{"formula": "NiFeO2", "sg": "Pna21", "xc": "ML-GW (G₀W₀@HSE06)", "predicted electronic band gap [eV]": 1.77}
{"formula": "W2Se", "sg": "Cmcm", "xc": "ML-HSE06", "predicted electronic band gap [eV]": 0.00}
{"formula": "NaSbO4H2", "sg": "P-1", "xc": "ML-HSE06", "predicted electronic band gap [eV]": 4.65}
{"formula": "SiB4As3", "sg": "I-42m", "xc": "ML-HSE06 with spin-orbit coupling", "predicted electronic band gap [eV]": 0.65}
{"formula": "potassium iron plutonium oxide K3FePu2O9", "sg": "I-42d", "xc": "ML-HSE06", "predicted electronic band gap [eV]": 1.98}
{"formula": "yttrium aluminum oxide Y2Al4O9", "sg": "C2/m", "xc": "ML-HSE06", "predicted electronic band gap [eV]": 5.93}
{"formula": "Ti2H6B3C3P5O20", "sg": "P21", "xc": "ML-HSEsol", "predicted electronic band gap [eV]": 3.50}
{"formula": "Tl2GeO3", "sg": "P-1", "xc": "ML-DD-r2SCANH with spin-orbit coupling", "predicted electronic band gap [eV]": 3.13}
{"formula": "Sc6Sn10Ge5Se16S8", "sg": "P4/m", "xc": "ML-HSE06", "predicted electronic band gap [eV]": 0.72}
{"formula": "cesium silver copper fluoride Cs2AgCuF6", "sg": "I4/mmm", "xc": "ML-HSE06+D3", "predicted electronic band gap [eV]": 1.88}
{"formula": "sodium copper telluride NaCu3Te2", "sg": "R-3m", "xc": "ML-DD-r2SCANH with spin-orbit coupling", "predicted electronic band gap [eV]": 1.06}
{"formula": "lithium lanthanum copper oxide LiLaCu2O4", "sg": "I4/mmm", "xc": "ML-HSE06", "predicted electronic band gap [eV]": 2.11}
{"formula": "strontium chloride (SrCl2)", "sg": "Amm2", "xc": "ML-HSE06", "predicted electronic band gap [eV]": 6.40}
{"formula": "ZnCN3H6I3", "sg": "P1", "xc": "ML-HSE06", "predicted electronic band gap [eV]": 4.11}
{"formula": "Co-Ni compound Co3Ni", "sg": "P63/mmc", "xc": "ML-HSE06", "predicted electronic band gap [eV]": 0.00}
{"formula": "Cu6NaSe2O2", "sg": "P1", "xc": "ML-HSE06", "predicted electronic band gap [eV]": 0.05}
{"formula": "MgZn2Ga6Sn3P12", "sg": "P21/c", "xc": "ML-HSE06", "predicted electronic band gap [eV]": 1.79}
{"formula": "gallium indium phosphide GaIn4P5", "sg": "Imm2", "xc": "ML-GW (G₀W₀@r2SCAN)", "predicted electronic band gap [eV]": 1.58}
{"formula": "bismuth barium iridium oxide BiBa2IrO8", "sg": "Cmmm", "xc": "ML-HSE06", "predicted electronic band gap [eV]": 1.24}
{"formula": "Ag3GeF7", "sg": "P21", "xc": "ML-HSE06", "predicted electronic band gap [eV]": 2.82}
{"formula": "Y2PbO5", "sg": "C2/c", "xc": "ML-HSE06", "predicted electronic band gap [eV]": 3.16}
{"formula": "strontium aluminum titanium oxide Sr3Al2TiO9", "sg": "P-3m1", "xc": "ML-HSE06", "predicted electronic band gap [eV]": 0.00}
{"formula": "Lu2O2Te", "sg": "Amm2", "xc": "ML-DD-r2SCANH with spin-orbit coupling", "predicted electronic band gap [eV]": 2.06}
{"formula": "C8H12NO5PTe2", "sg": "P21/m", "xc": "ML-HSE06", "predicted electronic band gap [eV]": 2.84}